Estimated by a model fitted to DFT

Compound  System  Theory  Binding energy of the complex ((F_C-O_C)^{+2} from F_C^{+1} + O_C^{+1}, positive = bound) [eV]
4H-silicon carbide  fluorine-oxygen pair (F_C–O_C)  estimated HSE06  0.57